# ML estimates for possibly hypothetical materials (not calculations)

Compound	Space group	Method	Hole mass [m_e]
CsNbOF4	C2	ML-DFT-r2SCAN	13.3
Li3PtSc3O8	R-3m	ML-DFT-r2SCAN	2.68
TePt<sub>6</sub>Se<sub>2</sub>O<sub>15</sub>	No. 72	ML-DFT-r2SCAN	1.82
Sr5PaMnAlO11	I-4	ML-r²SCAN+U	4.6
ScAsTe	No. 198	ML-DFT-r2SCAN	0.47
Ba<sub>3</sub>B<sub>2</sub>S<sub>6</sub>	No. 15	ML-r²SCAN+rVV10	1.56
Sm<sub>2</sub>Ge<sub>3</sub>O<sub>9</sub>	No. 10	ML-DFT-r2SCAN	4.3
Mn<sub>5</sub>Mg<sub>4</sub>Te<sub>3</sub>O<sub>18</sub>	No. 15	ML-r²SCAN+U	14.9